Surrogate-model predictions

compound  theory  remark  result
film of SrPd5(10-10) on SrZnF4(001)  ML-estimated r2SCAN+rVV10  this method failed a lab check: work of separation  separation work 0.8 J m⁻²
NiAl(110)–Ca-ended CaZrO3(010) (orthorhombic perovskite structure) interface  ML-estimated r2SCAN+rVV10  this method failed a lab check: a work of adhesion's change between two substrates  ideal work of separation (W_sep) 1.2 J m⁻²